Estimates, from a fitted model

# ML-estimated thermal conductivity k [W/mK]; ML-estimated tensile modulus [gigapascals]; ML-estimated formation enthalpy [eV/atom]
magnesium germanium diarsenide 8.4 71 -0.34
Zr0.9Ti0.1CoSb 11.9 199 -0.77
NdSe3 7.7 65 -1.38
Nb6Si2Te15 1.19 58 -0.49
SrGa2As2 4.14 93 -0.76
K0.8Cs0.2Cl 2.39 22.3 -2.27
K2PIO3 1.10 32.3 -2.31
Na3GeP7 2.15 47.7 -0.35